HfZnRe in Imma, no. 74 by ML-r2SCAN → estimated band gap E_g 0.0 eV
ZrRu/Ga2AsSb(110) by ML-r2SCAN with HSE06 band edges (remark: this method failed a lab check) → φ_Bn 0.0 eV
Bi2Te2Se in R-3m, Se migration by the vacancy mechanism, charge: -2, path: the easiest by ML-HSE06 on a learned potential's paths → migration energy 1.5 eV
Cd3CoCr8S16 in P63mc, no. 186 by ML-r2SCANh (remark: without LO-TO splitting) → highest-frequency Γ mode without LO–TO splitting 394 cm^-1